Estimates, from a fitted model

# ML-estimated formation enthalpy [eV/atom]; ML-estimated isotropic shear modulus [GPa]; ML-estimated heat conductivity [W/(m K)]
Ti2Al is -0.31 59 13.2
PrP5O14 is -2.66 30.7 2.29
ZrHf2 is -0.06 46.9 22.5
W3BaO10 is -2.43 42.2 2.06
Ga6TiS11 is -1.00 23.1 1.66
Ga2Ni is -0.34 43.9 73
Ga4Cu2Tb5 is -0.60 38.6 7.7
Cd0.25Co1.82Ag0.92S4 is -0.45 34.6 2.88
strontium bromate is -0.82 16.2 1.63
RhOF is -1.30 58 11.1
SrSe2O5 is -1.66 16.8 1.67
Nd3Cs10Cl19 is -2.44 7.3 0.61
Pm-3m YbRh is -0.74 36.1 38.0
BiTe3Tb is -0.85 21.0 0.77
copper(II) iodide is -0.23 8.8 1.48
BeRbI3 is -1.15 5.7 0.58
AlRb3Cl6 is -2.18 7.4 0.56
K2GeBr6 is -1.30 6.6 0.61
B2Pt is -0.08 97 40.7
KCuN3O9 is -0.61 10.3 1.63
La4Sn3 is -0.86 25.8 1.10
SnSeO5 is -1.19 30.6 5.7
YTi is -0.04 28.7 14.8
Se2C is 0.55 2.85 4.44